compound  functional  remark  work of separation [J/m²]
N-ended tungsten carbide-type tantalum nitride (10−12)/palladium(001) interface  ML-r2SCAN+rVV10  this method failed a lab check  2.46
Sb(0001) on KCl(001) (rock salt structure)  ML-r2SCAN+rVV10  this method failed a lab check  0.19
Si-ended cobalt monosilicide (111)/silver(111) interface  ML-r2SCAN+rVV10  this method failed a lab check  2.30
polar orthorhombic hafnia-type zirconia(110)/tin(100) interface  ML-r2SCAN+rVV10  this method failed a lab check  0.82
Si-ended titanium silicon carbide (0001)/gold(111) interface  ML-r2SCAN+rVV10  this method failed a lab check  2.61
diplatinum silicide (101)/thallium(0001) interface  ML-r2SCAN+rVV10  this method failed a lab check  1.70
niobium pentoxide (110)/aluminum(111) interface  ML-r2SCAN+rVV10  this method failed a lab check  1.14
vanadium disilicide (11−21)/potassium(110) interface  ML-r2SCAN+rVV10  this method failed a lab check  0.93
Ce(001) on KBr(001) (rock salt structure)  ML-r2SCAN+rVV10  this method failed a lab check  0.37
tantalum disilicide (11−21)/gold(111) interface  ML-r2SCAN+rVV10  this method failed a lab check  2.69
palladium silicide (11−21)/bismuth(0001) interface  ML-r2SCAN+rVV10  this method failed a lab check  1.12
Mo-ended dimolybdenum boride (001)/Pt3Sn(111) interface  ML-r2SCAN+rVV10  this method failed a lab check  4.60
Be(0001) on ZrN(110) (rock salt structure)  ML-r2SCAN+rVV10  this method failed a lab check  2.99
N-ended ditantalum nitride (0001)/calcium(111) interface  ML-r2SCAN+rVV10  this method failed a lab check  2.52
ditungsten carbide (101)/aluminum(001) interface  ML-r2SCAN+rVV10  this method failed a lab check  3.48
CuZn(110) on B-ended AlB2(0001) (aluminium diboride structure)  ML-r2SCAN+rVV10  this method failed a lab check  2.77
niobium pentoxide (111)/silver(001) interface  ML-r2SCAN+rVV10  this method failed a lab check  0.71
molybdenum diboride (10−14)/CuAu(101) interface  ML-r2SCAN+rVV10  this method failed a lab check  2.79
lead fluoride (111)/gallium(010) interface  ML-r2SCAN+rVV10  this method failed a lab check  0.53
Pt(111) on Ti-ended TiB2(0001) (aluminium diboride structure)  ML-r2SCAN+rVV10  this method failed a lab check  6.21
TaN-ended ditantalum nitride (10−11)/bismuth(0001) interface  ML-r2SCAN+rVV10  this method failed a lab check  1.10
lithium carbonate (001)/silver(001) interface  ML-r2SCAN+rVV10  this method failed a lab check  0.39
B-ended scandium diboride (11−21)/rhenium(0001) interface  ML-r2SCAN+rVV10  this method failed a lab check  5.08
Al-ended Ti2AlC(0001)/nickel monoaluminide (110) interface  ML-r2SCAN+rVV10  this method failed a lab check  2.91